Surrogate-model predictions

ML-r2SCAN+rVV10 run on P63/mmc AuSn(0001) on I4/mmm Pt2Si(100) finished: ideal work of separation (W_sep) = 2.17 J/m2